Crystal & Space group & Functional & Result \\
\hline
Rh$_3$Pt$_6$Fe$_2$Mn & #123 & ML-DFT-r2SCAN & direction-averaged coefficient of linear thermal expansion (CLTE) at 300 K 9.6 ppm/°C \\
Hf$_3$GaGd$_2$N$_3$ & #12 & ML-r²SCAN, quasi-harmonic to first order & mean linear thermal expansion coefficient at 300 K from r2SCAN 7.3 ppm/°C \\
La7W7O30 & Pm-3m & ML-r²SCAN+U & direction-averaged coefficient of linear thermal expansion (CLTE) at 300 K 5.4 ppm/°C \\
Sn$_2$Ni$_4$Y$_3$ & #12 & ML-r²SCAN, quasi-harmonic to first order & mean linear thermal expansion coefficient at 300 K from r2SCAN 12.1 ppm/°C \\
Sr2AuI7 & P-1 & ML-r²SCAN+rVV10, quasi-harmonic to first order & mean linear thermal expansion coefficient at 300 K from r2SCAN 25.2 ppm/°C \\
V3Cr3Ca2 & Ia-3d & ML-r²SCAN, quasi-harmonic to first order & mean linear thermal expansion coefficient at 300 K from r2SCAN 13.8 ppm/°C \\
GaAgSe$_2$ & #122 & ML-DFT-r2SCAN & direction-averaged coefficient of linear thermal expansion (CLTE) at 300 K 6.8 ppm/°C \\
MgPb$_3$Se$_2$S$_2$ & #139 & ML-r²SCAN+rVV10, quasi-harmonic to first order & mean linear thermal expansion coefficient at 300 K from r2SCAN 20.1 ppm/°C \\
Ni$_5$Y$_7$GeC$_5$ & #51 & ML-DFT-r2SCAN & direction-averaged coefficient of linear thermal expansion (CLTE) at 300 K 8.2 ppm/°C \\
InLa$_2$Ge & #38 & ML-DFT-r2SCAN & direction-averaged coefficient of linear thermal expansion (CLTE) at 300 K 11.6 ppm/°C \\
Ti6Ni20P13 & P-4m2 & ML-r²SCAN, quasi-harmonic to first order & mean linear thermal expansion coefficient at 300 K from r2SCAN 10.9 ppm/°C \\
TeO$_3$ & #227 & ML-DFT-r2SCAN & direction-averaged coefficient of linear thermal expansion (CLTE) at 300 K 5.0 ppm/°C \\
BaLaCuO$_5$B & #100 & ML-r²SCAN, quasi-harmonic to first order & mean linear thermal expansion coefficient at 300 K from r2SCAN 12.2 ppm/°C \\
Ga$_2$SrBaGe$_2$ & #194 & ML-r²SCAN, quasi-harmonic to first order & mean linear thermal expansion coefficient at 300 K from r2SCAN 15.5 ppm/°C \\
SrAlGe & Pbam & ML-DFT-r2SCAN & direction-averaged coefficient of linear thermal expansion (CLTE) at 300 K 15.5 ppm/°C \\
CaSi$_2$Sb & #2 & ML-DFT-r2SCAN & direction-averaged coefficient of linear thermal expansion (CLTE) at 300 K 12.3 ppm/°C \\
GaTmO$_3$ & #62 & ML-r²SCAN, quasi-harmonic to first order & mean linear thermal expansion coefficient at 300 K from r2SCAN 7.8 ppm/°C \\
SmGa9Bi2Pt2Sn7Se2SiO42 & C2/m & ML-r²SCAN, quasi-harmonic to first order & mean linear thermal expansion coefficient at 300 K from r2SCAN 6.4 ppm/°C \\
Sr2NiSn3 & Fmmm & ML-DFT-r2SCAN & direction-averaged coefficient of linear thermal expansion (CLTE) at 300 K 14.4 ppm/°C \\
Cu$_{16}$Mg$_6$Si$_7$ & #225 & ML-r²SCAN, quasi-harmonic to first order & mean linear thermal expansion coefficient at 300 K from r2SCAN 15.7 ppm/°C \\
RbGe & #218 & ML-DFT-r2SCAN & direction-averaged coefficient of linear thermal expansion (CLTE) at 300 K 28.2 ppm/°C \\
CaGeO$_4$ & #19 & ML-DFT-r2SCAN & direction-averaged coefficient of linear thermal expansion (CLTE) at 300 K 8.8 ppm/°C \\
Ti3NbIn2Ir4Pd5 & Cmmm & ML-r²SCAN, quasi-harmonic to first order & mean linear thermal expansion coefficient at 300 K from r2SCAN 9.8 ppm/°C \\
GaNb$_2$Y & #51 & ML-r²SCAN, quasi-harmonic to first order & mean linear thermal expansion coefficient at 300 K from r2SCAN 9.6 ppm/°C \\